Machine-learning estimates, not calculations

| Formula | Functional | Remark | Work of separation [J m⁻²] |
|---|---|---|---|
| Fm-3m InTe(111) with a Pm-3m HoRh(111) overlayer | estimated r²SCAN+rVV10 | - | 2.34 |
| I4/mmm HfH2(112) with a Pm-3m NbRh3(110) overlayer | estimated r²SCAN+rVV10 | - | 3.79 |
| R-3m AgScO2(01-12) with a R-3m Y2C(0001) overlayer | estimated r²SCAN+rVV10 | this method failed a lab check: work of separation | 3.03 |
| Pnma Sr3SiO(100) with a R-3 MgTiO3(10-14) overlayer | estimated r²SCAN+rVV10 | - | 0.98 |
| Fm-3m SrF2(111) with a P6_3/mmc CrSb(0001) overlayer | estimated r²SCAN+rVV10 | this method failed a lab check: work of separation | 1.14 |
| P-4m2 AlInAs2(100) [zincblende (110)] with a C222_1 Y3TaO7(100) overlayer | estimated r²SCAN+rVV10 | - | 1.04 |
| I4/mcm Mo2B(101) with a Pm-3n Nb3Ge(111) overlayer | estimated r²SCAN+rVV10 | - | 4.8 |
| Fm-3m Pb(111) on Pnma Ni2Si(001) | estimated r²SCAN+rVV10 | - | 2.09 |
| P6_3/mmc Er(0001) with a C2/m TaTe2(20-1) overlayer | estimated r²SCAN+rVV10 | - | 2.2 |
| Pm-3m HoTl(111) with a P6/mmm ZrB2(10-11) overlayer | estimated r²SCAN+rVV10 | - | 2.55 |
| Fddd TiGe2(001) on P6/mmm MgB2(10-11) | estimated r²SCAN+rVV10 | - | 2.42 |
| P4_2/mnm MgF2(100) with a Pm-3m CuAu3(100) overlayer | estimated r²SCAN+rVV10 | this method failed a lab check: work of separation | 0.39 |